Estimates, from a fitted model

"Lu12Fe3.9Pb1.1 [No. 139]","ML-estimated lattice constant c","16.01 Å"